Predictions of a model fitted to DFT for real and hypothetical materials (not first-principles results)

Formula  Symmetry  System  Functional  Remark  Result
ordered LiSi<sub>0.6</sub>Ge<sub>0.4</sub>Se<sub>2</sub>  P-43n  -  ML-r2SCAN, quasi-harmonic to first order  -  mean linear thermal expansion at 300 K by r2SCAN 18.8 10⁻⁶/K
K2Ag3O2Br  R-3m  -  ML-r2SCAN+rVV10  -  bulk modulus 31.9 GPa
glassy Zr-C-Ti-Fe (14 at.% C, 10 at.% Ti and 9 at.% Fe, balance Zr)  -  -  ML-r2SCAN  a learned potential made the glass  density 6.34 g/cm³
Hf<sub>8</sub>BeTe<sub>4</sub>  I-42m  (112)-oriented surface  ML-RPBE  -  adsorption energy of H by RPBE -0.93 eV
lisiguangite (PtCuBiS<sub>3</sub>)  -  H interstitial defect, in the growth environment that most promotes this defect  ML-r2SCAN with HSE06 band edges  further charges may be stable  formation energy with Fermi level in mid gap 1.15 eV
ML molybdenum ditelluride channel with a holmium oxide dielectric  -  -  ML-r2SCAN with hybrid band edges  a learned potential made the glass; this method failed a lab check; 4f levels left out  electron barrier 2.66 eV
NiCoFr<sub>12</sub>S<sub>8</sub>  P6<sub>3</sub>mc  (10-10)-oriented surface  ML-r2SCAN  -  ionization energy 1.89 eV
Ga<sub>2</sub>FeSeTe<sub>3</sub>  P1  -  ML-HSE06  -  estimated band gap 1.88 eV
monoclinic bismuth vanadate (010) covered by cubic germanium telluride (100)  -  -  ML-r2SCAN+rVV10  this method failed a lab check  work of separation 0.49 J/m²
In3AlAs4  P-3m1  (0001) surface  ML-r2SCAN  -  adsorption energy of H by r2SCAN 0.61 eV
Sr2Si3O8  P21  (001) surface, from the bulk band edges  ML-HSE06  -  ionization energy 6.94 eV
Hg0.625Cd0.375S/In0.625Ga0.375As on InP(001)  -  -  ML-HSE06 + spin-orbit coupling  this method failed a lab check  electron barrier from the first layer into the second 0.39 eV
SnSO4  Pnma  (012) surface  ML-r2SCAN  -  surface energy 0.26 J/m²
In<sub>0.25</sub>Ga<sub>0.75</sub>As<sub>0.6875</sub>Sb<sub>0.3125</sub>/indium phosphide heterostructure (substrate: In<sub>0.5</sub>Al<sub>0.5</sub>As(110))  -  -  ML-HSE06 + spin-orbit coupling  this method failed a lab check  hole barrier from the first layer into the second 0.76 eV
Pd<sub>2</sub>LaB<sub>2</sub>  P4/nmm  -  ML-r2SCAN  without LO-TO splitting  highest zone-center phonon 617 cm⁻¹
Mg<sub>2</sub>SbAl  R-3m  -  ML-r2SCAN  -  formation energy -0.17 eV per atom